{"compound": "Mg₂As₂O₇", "space_group": "C2/c, #15", "method": "ML-DFT-r2SCAN", "electron band mass [m_0]": 0.45}